Machine-learning estimates, not calculations

[surrogate r2SCAN+rVV10] cubic Au(110) on a hexagonal ZnS(10-10) substrate (remark: this method failed a lab check: work of separation): work of separation (WoS) = 1.02 J m⁻²
[surrogate r2SCAN+rVV10] Fm-3m Cu(100) on P4/mmm NbIr(100): work of separation (WoS) = 3.79 J m⁻²
[surrogate r2SCAN+rVV10] Pnnm Pd2B(101) on P63/mmc Hf(10-10): work of separation (WoS) = 4.58 J m⁻²
[surrogate r2SCAN+rVV10] cubic NaCl(110) on an orthorhombic ZrGeTe4(010) substrate: work of separation (WoS) = 0.23 J m⁻²
[surrogate r2SCAN+rVV10] cubic Pt(100) on a cubic YNi2(111) substrate: work of separation (WoS) = 4.68 J m⁻²
[surrogate r2SCAN+rVV10] SiC(111)A (F-43m) on a tetragonal RbAlF4(100) substrate: work of separation (WoS) = 0.99 J m⁻²
[surrogate r2SCAN+rVV10] rhombohedral Bi3Se4(0001) on a hexagonal MoP(10-10) substrate: work of separation (WoS) = 0.69 J m⁻²
[surrogate r2SCAN+rVV10] tetragonal WSi2(001) on a rhombohedral AgInO2(01-12) substrate (remark: this method failed a lab check: work of separation): work of separation (WoS) = 2.29 J m⁻²
[surrogate r2SCAN+rVV10] orthorhombic Y4C5(010) on a hexagonal WN(0001) substrate: work of separation (WoS) = 4.03 J m⁻²
[surrogate r2SCAN+rVV10] Pm-3m ScRh3(111) on I4/mcm Zr2Ni(110): work of separation (WoS) = 4.8 J m⁻²
[surrogate r2SCAN+rVV10] TaN(10-11) (P-6m2) on a cubic TiC(100) substrate: work of separation (WoS) = 3.61 J m⁻²
[surrogate r2SCAN+rVV10] rhombohedral BaTiF6(01-12) on a tetragonal TeO2(100) substrate: work of separation (WoS) = 0.47 J m⁻²
[surrogate r2SCAN+rVV10] orthorhombic SrSi6N8(010) on a tetragonal TeO2(100) substrate: work of separation (WoS) = 1.82 J m⁻²
[surrogate r2SCAN+rVV10] W(110) (Im-3m) on a cubic VTc(110) substrate: work of separation (WoS) = 5.89 J m⁻²
[surrogate r2SCAN+rVV10] hexagonal YCu5(0001) on a cubic Cu(100) substrate: work of separation (WoS) = 3.46 J m⁻²
[surrogate r2SCAN+rVV10] Nb(110) on PbO(001) (litharge structure) (remark: this method failed a lab check: a work of adhesion's change between two substrates): interfacial cleavage energy = 0.72 J m⁻²
[surrogate r2SCAN+rVV10] cubic GdSb(100) on an orthorhombic Nb2C(100) substrate: work of separation (WoS) = 2.9 J m⁻²
[surrogate r2SCAN+rVV10] cubic KMgH3(110) on an orthorhombic ZrGeTe4(010) substrate: work of separation (WoS) = 0.54 J m⁻²
[surrogate r2SCAN+rVV10] P6/mmm AlB2(10-11) on Fm-3m TiC(100): work of separation (WoS) = 2.46 J m⁻²
[surrogate r2SCAN+rVV10] orthorhombic OsP2(010) on an orthorhombic ZnCl2(110) substrate: work of separation (WoS) = 0.81 J m⁻²
[surrogate r2SCAN+rVV10] cubic CdSe(110) on a cubic ZnCr2O4(100) substrate: work of separation (WoS) = 1.06 J m⁻²
[surrogate r2SCAN+rVV10] Fd-3m LiGa(111) on R-3m PdCoO2(0001): work of separation (WoS) = 3.18 J m⁻²
[surrogate r2SCAN+rVV10] rhombohedral PtCoO2(0001) on a cubic TaIr3(111) substrate: work of separation (WoS) = 6.46 J m⁻²
[surrogate r2SCAN+rVV10] P3121 IrGe4(10-11) on P63/mmc Hf(10-10): work of separation (WoS) = 3.54 J m⁻²
[surrogate r2SCAN+rVV10] hexagonal TaGe2(0001) on a hexagonal MoSe2(0001) substrate (remark: this method failed a lab check: work of separation): work of separation (WoS) = 0.68 J m⁻²
[surrogate r2SCAN+rVV10] cubic Ti3InN(111) on a rhombohedral NiTiO3(0001) substrate (remark: this method failed a lab check: work of separation): work of separation (WoS) = 2.68 J m⁻²
[surrogate r2SCAN+rVV10] cubic MgAu(110) on a rhombohedral RbTbSe2(10-11) substrate (remark: this method failed a lab check: work of separation): work of separation (WoS) = 0.52 J m⁻²
[surrogate r2SCAN+rVV10] cubic TbMg(100) on an orthorhombic SiS2(010) substrate (remark: this method failed a lab check: work of separation): work of separation (WoS) = 2.35 J m⁻²
[surrogate r2SCAN+rVV10] I-43d Y2C3(110) on Pnma Sr3SiO(001) (remark: this method failed a lab check: work of separation): work of separation (WoS) = 1.97 J m⁻²
[surrogate r2SCAN+rVV10] cubic YB6(111) on a tetragonal MoSi2(110) substrate: work of separation (WoS) = 2.44 J m⁻²
[surrogate r2SCAN+rVV10] tetragonal NbAs(103) on a cubic Pb(100) substrate: work of separation (WoS) = 1.05 J m⁻²
[surrogate r2SCAN+rVV10] cubic ZrRh3(111) on an orthorhombic BiTaO4(010) substrate (remark: this method failed a lab check: work of separation): work of separation (WoS) = 1.67 J m⁻²